Throughout this document, values are a machine-learned model's estimates of what the named functional would produce, not calculations or measurements. Some random noise has been added.

The ML-r2SCAN result for the segregation energy (energy change on moving the dopant from inside the semiconductor to its most stable interface site) of a single Al interstitial at the junction of Pt3Ga (relaxed from COD 1523390) and Si(001) (remark: an idealized interface) is about -3.3 eV.
Note on the Al_Si substitutional defect at the junction of Cu and Si(111) (remark: an idealized interface): segregation energy per atom (most stable interface position minus a position inside the semiconductor) with ML-r2SCAN is about -1.4 eV.
The ML-r2SCAN value of the film-substrate work of separation (including relaxation, with the impurity remaining on the surface where it is more stable) for W2B(101) (CuAl2 structure) coated with Sr(111), with B at a coverage of 1.88 ML at the boundary (remark: not checked against measurements) is 2.5 J/m².
Question: For As on a host lattice site at the buried interface of TaRu-covered Si(111) (remark: an idealized interface), what is the segregation energy per dopant atom in ML-r2SCAN? Answer: -0.4 eV.
The ML-r2SCAN+rVV10 result for the relaxed separation work (lower of the values for leaving the impurity on the film or on the substrate) of Nb(110)/SrO-ended SrTiO3(001) (cubic perovskite structure) with 7.2e14 atoms/cm² of B between film and substrate (remark: this method failed a lab check: a work of adhesion's change between two substrates) is 1.5 J/m².
At the ML-r2SCAN+rVV10 level, the work of separation (relaxed, with the impurity staying on whichever surface gives the lower energy) for ScB2(10-11) (aluminium diboride structure) covered first with 9.6 F atoms per square nanometre and then with Ca(001) (remark: this method has passed no lab check, and failed one on pairs that react) is about 1.4 J/m2.
Here the best-site segregation energy (interface minus semiconductor interior) for a single Sn atom replacing Si sitting between the V3Sn (relaxed from COD 1540204) film and the Si(111) surface (remark: an idealized interface) is given by ML-r2SCAN as about -0.2 eV.
Turning to the first-neighbour pair formed by an added N atom on top of the layer and B occupying one Mo site in monolayer MoSe2 (remark: all defects neutral), the ML-HSE06 defect-pair binding energy amounts to 2.4 eV.
Applied to the Au(111)/V-ended cubic perovskite-type SrVO3(001) junction incorporating 1.0e15 atoms/cm² of P (remark: not checked against measurements), ML-r2SCAN gives the relaxed work of separation as about 0.5 J/m².
In the ML-r2SCAN description of the Au(111)/bixbyite-type Sc2O3(110) junction incorporating 1.3e15 atoms/cm² of Zr (remark: not checked against measurements), the work of separation (relaxed, with the impurity staying on whichever surface gives the lower energy) is about 1.9 J/m2.
The table lists the ML-HSE06 defect-pair binding energy (all species neutral, positive for attraction) for a complex of Sb at a site normally held by In and Zn at an interstitial site at nearest-neighbour separation in In0.5Ga0.5As, with In and Ga in alternate (001) planes (the real alloy is mostly random) as 0.1 eV.
With the ML-HSE06 functional, the total association energy (energy released when the vacancy and all dopants come together, all species neutral) for a cluster of one Al and one Ge substituted next to a vacancy in Si (Fd-3m) works out to 2.3 eV.
Using ML-HSE06, we find that the binding energy (energy released when two neutral defects form a neutral pair) for a single Y atom replacing Si with Pd at an interstitial site as its nearest neighbour in silicon is 1.83 eV.
Based on ML-HSE06, the neutral complex binding energy for the Ni interstitial and a vacancy left by a missing Zr atom side by side in monoclinic ZrO2 is estimated at about 7.4 eV.
